Hg3ZrSe2Cl6 (P21/c, no. 14) / ML-r2SCAN+rVV10 (remark: without LO-TO splitting) / highest phonon wavenumber at q = 0 (without LO–TO splitting) 321 1/cm